# Approximate values from a learned model for real and hypothetical materials

When a neutral oxygen monovacancy in cubic Ag4P4O13 (F-43m, #216) (under oxygen-rich conditions) is calculated with ML-DFT (r2SCAN), the ΔEf is 1.11 eV.

We ran ML-DFT (r2SCAN) on InAlP2(001) with a La3Sn7 overlayer and found that its interfacial energy σ is -0.12 J/m².

When Ga2AsSb(110) with an ErZn12 overlayer is calculated with ML-r2SCAN with HSE06 band edges (remark: this method failed a lab check; 4f levels left out), the ΦBn is 0.09 eV.

We ran ML-r2SCAN+rVV10 on a ZrTe2 contact to BiOCl monolayer and found that its work of adhesion W_adh for rigid separation is 0.21 J/m².

When a phosphorus atom occupying a selenium lattice site in rhombohedral ArCa3Te2Se3 (R3m, #160) (at the allowed chemical potentials that minimize its formation energy) is calculated with ML-r2SCAN+rVV10 with HSE06 band edges (remark: further charges may be stable), the defect formation energy at mid-gap is 1.49 eV.

When Zr5RuTe3 (C2/m) is calculated with ML-DFT (r2SCAN), the predicted bandgap is 0.00 eV.

When monoclinic silver gallium tin selenide AgGaSn2Se6 (Cc, #9) is calculated with ML-HSEsol, the ε∞ is 6.51.

We ran ML-HSE06 + spin-orbit coupling on the interface of In0.4375Al0.5Ga0.0625P with Al0.3125Ga0.6875P grown on GaAs(110) (remark: this method failed a lab check) and found that its electron barrier from In0.4375Al0.5Ga0.0625P into Al0.3125Ga0.6875P is -0.02 eV.